Machine-learning estimates, not calculations

crystal  functional  remark  result
Ama2 Sr2SnS4(100) on Pna21 LiB3O5(100)  ML-r2SCAN+rVV10  -  work of interfacial separation 0.69 J m-2
CuZn(110)/TiSi2(001) (C49 type) stack  ML-r2SCAN+rVV10  this method has passed no lab check, and failed one on pairs that react  work of separation (WoS) 2.56 J m-2
hexagonal Tm(0001) with a rhombohedral MoB2(01-12) overlayer  ML-r2SCAN+rVV10  -  work of interfacial separation 3.81 J m-2
Pm-3m TmTl(111) on I-42d CuAlS2(103)  ML-r2SCAN+rVV10  this method failed a lab check: work of separation  work of interfacial separation 2.07 J m-2
rock-salt NaI(100) with a cubic RbCl(100) overlayer  ML-r2SCAN+rVV10  -  work of interfacial separation 0.32 J m-2
Im-3m Mo(100) on R-3m HgIn(10-14)  ML-r2SCAN+rVV10  -  work of interfacial separation 2.99 J m-2
Fm-3m Cu(111) on Fm-3m ScAs(100)  ML-r2SCAN+rVV10  -  work of interfacial separation 1.9 J m-2
P6/mmm LaZn5(10-10) on P4/mbm YB4(100)  ML-r2SCAN+rVV10  -  work of interfacial separation 2.47 J m-2